| Crystal | Symmetry | Method | Young's modulus E [GPa] |
|---|---|---|---|
| Cs2Mg3Cd2Te6 | P1 | ML-r²SCAN+rVV10 | 25.7 |
| Ba4ZnSeS4 | I4/m, tetragonal | ML-r2SCAN | 60 |